| Compound | Symmetry | Case | Method | Remark | Donor level (+/0) above E$_v$ [eV] |
|---|---|---|---|---|---|
| tellurium | P3$_1$21, No. 152 | interstitial hydrogen atom (H$_{i}$) | ML-hybrid DFT (HSE06) | further charges may be stable | 0.55 |
| TiZrBa$_2$O$_6$ | Fm$\bar{3}$m, No. 225 | interstitial hydrogen atom (H$_{i}$) | ML-r²SCAN with HSE06 band edges | further charges may be stable | 3.70 |
| KCsGeSe$_2$S | C2/m, No. 12 | selenium self-interstitial (Se$_{i}$) | ML-r²SCAN+rVV10 with HSE06 band edges | further charges may be stable | 0.45 |
| AgY$_4$Li$_3$Se$_8$ | R$\bar{3}$m, No. 166 | terbium dopant on an yttrium site (Tb$_{Y}$) | ML-hybrid DFT (HSE06) | further charges may be stable; 4f levels left out | 0.01 |
| BaMoTeO5I2 | P21/c | Cl on O's site | ML-hybrid DFT (HSE06) | further charges may be stable | 1.20 |
| SnBeAg$_2$Se$_4$ | I$\bar{4}$, No. 82 | antimony dopant on a tin site (Sb$_{Sn}$) | ML-r²SCAN+rVV10 with HSE06 band edges | further charges may be stable | 0.87 |
| ZnIn2O4 | Fd-3m | Nb on Zn's site | ML-DD-RSH-CAM | further charges may be stable | 4.21 |
| Nb$_2$Sr$_4$O$_9$ | P2$_1$/c, No. 14 | niobium-on-strontium antisite (Nb$_{Sr}$) | ML-r²SCAN with HSE06 band edges | further charges may be stable | 4.16 |
| Cd$_3$Zn$_2$Mg$_5$Te$_{10}$ | C222$_1$, No. 20 | magnesium-on-cadmium antisite (Mg$_{Cd}$) | ML-r²SCAN+rVV10 with HSE06 band edges | further charges may be stable | 0.01 |
| Y3InS4F4 | R3 | S vacancy | ML-hybrid DFT (HSE06) | further charges may be stable | 1.95 |
| Ba2InTaO6 | Fm-3m | interstitial Li | ML-r²SCAN with HSE06 band edges | further charges may be stable | 4.90 |
| ordered CdSe$_{0.5}$S$_{0.5}$ | P$\bar{4}$m2, No. 115 | indium dopant on a cadmium site (In$_{Cd}$) | ML-r²SCAN+rVV10 with HSE06 band edges | further charges may be stable | 1.73 |
| SnCd$_2$GeP$_4$ | I$\bar{4}$, No. 82 | gadolinium dopant on a cadmium site (Gd$_{Cd}$) | ML-r²SCAN with HSE06 band edges | further charges may be stable; 4f levels left out | 1.41 |
| La4Zr3O12 | P1 | Nb on Zr's site | ML-hybrid DFT (HSE06) | further charges may be stable | 3.97 |
| barium digermanate | Cmce, No. 64 | chlorine dopant on an oxygen site (Cl$_{O}$) | ML-hybrid DFT (HSE06) | further charges may be stable | 3.94 |
| TeS$_4$O$_{14}$ | P2$_1$/c, No. 14 | chlorine dopant on a sulfur site (Cl$_{S}$) | ML-hybrid DFT (HSE06) | further charges may be stable | 2.47 |
| Sr3GaN3 | P63/m | Ca on Sr's site | ML-r²SCAN with HSE06 band edges | further charges may be stable | 0.20 |
| silver indium oxide | R$\bar{3}$m, No. 166 | indium-on-silver antisite (In$_{Ag}$) | ML-hybrid DFT (HSE06) | further charges may be stable | 1.17 |
| SnZnSr$_2$S$_5$ | Cmc2$_1$, No. 36 | strontium-on-zinc antisite (Sr$_{Zn}$) | ML-r²SCAN with HSE06 band edges | further charges may be stable | 0.33 |
| BeHg$_4$Se$_5$ | I$\bar{4}$, No. 82 | interstitial hydrogen atom (H$_{i}$) | ML-hybrid DFT (HSE06) | further charges may be stable | 0.62 |
| Ge$_7$Si$_{25}$ | P1, No. 1 | antimony dopant on a germanium site (Sb$_{Ge}$) | ML-r²SCAN with HSE06 band edges | further charges may be stable | 1.04 |
| Sn$_5$Zn$_2$Be$_{10}$Ge$_7$As$_{12}$P$_{12}$ | P$\bar{1}$, No. 2 | oxygen dopant on an arsenic site (O$_{As}$) | ML-hybrid DFT (HSE06) | further charges may be stable | 0.17 |
| PtSi$_3$As$_2$ | P1, No. 1 | carbon dopant on an arsenic site (C$_{As}$) | ML-DD-RSH-CAM | further charges may be stable | 0.01 |
| praseodymium(III) oxide | P$\bar{3}$m1, No. 164 | oxygen-site vacancy (V$_{O}$) | ML-DD-RSH-CAM | further charges may be stable; 4f levels left out | 4.90 |